# Properties predicted by machine learning for known or invented materials (not simulated directly)

With ML-r2SCAN meta-GGA, we obtain for Ti4SnN2Te (P-6m2) an ωp of 4.1 eV.
With ML-r2SCAN meta-GGA, we obtain for In₃Ni₂IrY₃ (P6̄2m) an ωp of 3.5 eV.
With ML-r2SCAN meta-GGA, we obtain for RhTiHo (P4/nmm) an ωp of 3.5 eV.
Calculations on BaCu2Sb2 (P4/m) with ML-r2SCAN meta-GGA yield an ωp of 3.8 eV.
Calculations on Al₂Cu₂Gd₅ (Pbam) with ML-r2SCAN meta-GGA yield an ωp of 1.9 eV.
Calculations on GaInLa₄ (Pm) with ML-r2SCAN meta-GGA yield an ωp of 1.8 eV.
With ML-r2SCAN meta-GGA, we obtain for Mg₁₆Fe₈Ni₅B₁₆Ir₃₅ (I4/mcm) an ωp of 2.1 eV.
Calculations on Bi₃Au₄Pd₂ (C2/m) with ML-r2SCAN meta-GGA yield an ωp of 4.7 eV.
With ML-r2SCAN meta-GGA, we obtain for Y₆CGa₂Te₃ (C2/m) an ωp of 2.1 eV.
With ML-r2SCAN meta-GGA, we obtain for GaZnMn (Cmcm) an ωp of 4.0 eV.
Calculations on Mg12Sc9In2Pd15Ru (Cmm2) with ML-r2SCAN meta-GGA yield an ωp of 3.7 eV.
Calculations on Ag₂Yb₃LiSe₆ (P6₄22) with ML-r2SCAN meta-GGA yield an ωp of 0.8 eV.